InₓGa₁₋ₓAs (x = 0.8125)/Cd₀.₁₈₇₅Mg₀.₈₁₂₅Se₀.₈₁₂₅Te₀.₁₈₇₅ heterojunction on In₀.₇₅Al₀.₂₅As(001)
functional: ML-HSE06 + spin-orbit coupling
remark: this method failed a lab check
VBO (In₀.₈₁₂₅Ga₀.₁₈₇₅As − Cd₀.₁₈₇₅Mg₀.₈₁₂₅Se₀.₈₁₂₅Te₀.₁₈₇₅): 1.12 eV

Cd0.8125Mg0.1875Se/In0.5625Al0.4375As0.4375Sb0.5625 on ZnTe(001)
functional: ML-HSE06 + spin-orbit coupling
remark: this method failed a lab check
VBO (Cd₀.₈₁₂₅Mg₀.₁₈₇₅Se − In₀.₅₆₂₅Al₀.₄₃₇₅As₀.₄₃₇₅Sb₀.₅₆₂₅): -1.30 eV

GaSb/In₀.₆₂₅Al₀.₁₂₅Ga₀.₂₅As₀.₆₈₇₅Sb₀.₃₁₂₅ heterojunction on In₀.₁₂₅Al₀.₈₇₅Sb(001)
functional: ML-HSE06 + spin-orbit coupling
remark: this method failed a lab check
VBO (GaSb − In₀.₆₂₅Al₀.₁₂₅Ga₀.₂₅As₀.₆₈₇₅Sb₀.₃₁₂₅): 0.31 eV

Si₁₋ₓGeₓ (x = 0.375)/Si₁₋ₓGeₓ (x = 0.40625) heterojunction on Si₀.₂₅Ge₀.₇₅(001)
functional: ML-HSE06 + spin-orbit coupling
remark: this method failed a lab check
VBO (Si₀.₆₂₅Ge₀.₃₇₅ − Si₀.₅₉₃₇₅Ge₀.₄₀₆₂₅): -0.01 eV